Properties predicted by machine learning for possibly hypothetical materials (not simulated directly):

Calculations on C1 La2 N2 O4 Sn1 in P21/c, no. 14 with ML-r2SCAN yield a compressional wave velocity of 4.79 km/s. Calculations on In2 S6 Ta3 in R32, no. 155 with ML-r2SCAN yield a compressional wave velocity of 3.32 km/s.